Rough figures, taken from calculations and perturbed at random

approximate r2SCAN run on cubic BN, C interstitial, q = +2 finished: energy barrier for diffusion (excluding formation) (in all three dimensions) = 1.26 eV